Pt in P63/mmc, dilute Sc impurity / ML-r²SCAN / enthalpy of dissolution of the solute from its elemental form: -4.23 eV
Bi in R-3m, dilute Nb impurity / ML-r2SCAN+rVV10 / enthalpy of dissolution of the solute from its elemental form: 2.59 eV
fcc Cu, dilute Y impurity / ML-r²SCAN / enthalpy of dissolution of the solute from its elemental form: 1.07 eV
3C-Ag, dilute Zr impurity / ML-r²SCAN / enthalpy of dissolution of the solute from its elemental form: 0.39 eV